Values estimated by a neural network

Calculations on Ti2Mn4InPd2 (P-3m1, trigonal) with ML-r²SCAN yield a largest atomic moment of 3.85 μB.

With ML-r2SCAN+U, we obtain for CaNi2F6 (Pbcn, orthorhombic) a largest atomic moment of 1.78 μB.